CaMn(SeO3)2 in No. 15 was studied in ML-r²SCAN and HSE06, where its IR intensity of the most intense mode equals 1167 km/mol.
NaSmTe2 (sodium samarium telluride) in No. 166 was studied in ML-r2SCAN, where its IR intensity of the most intense mode equals 540 km/mol.
Hf2N2Se in No. 164 was studied in ML-r2SCAN, where its IR intensity of the most intense mode equals 4509 km/mol.
LiMgInTeO6 in No. 146 was studied in ML-r²SCAN and HSE06, where its IR intensity of the most intense mode equals 1344 km/mol.
Na2HgSiTeS3 in No. 8 was studied in ML-r2SCAN, where its IR intensity of the most intense mode equals 666 km/mol.
Within ML-r²SCAN+rVV10 and PBEsol+U, ScGa3PSe7O in C2/m is found to have an IR intensity of the most intense mode of 1122 km/mol.
Within ML-r2SCAN, Y2GeO4 in No. 40 is found to have an IR intensity of the most intense mode of 1062 km/mol.
TiGeF6 in No. 148 was studied in ML-r2SCAN, where its IR intensity of the most intense mode equals 2575 km/mol.